# Neural-network predictions for real and hypothetical materials

ML-r²SCAN predicts that Na2YSbO4 (space group Imma) has an electron effective mass along c of 0.9 mₑ.
ML-r²SCAN gives Ag2BeSiTe4 (space group I-42m) an electron effective mass along c of 0.3 mₑ.